Machine-learning estimates, not calculations

- P21/c As2Se3(010) on Cmcm SnSe(010): ML-estimated r2SCAN+rVV10 separation work 0.4 J/m2